# Predictions of a model fitted to DFT for materials that may not exist

Sr₂Au₂P (C2/m) was studied in ML-r²SCAN+rVV10, where its cohesive energy with spin-orbit coupling equals 3.96 eV/atom.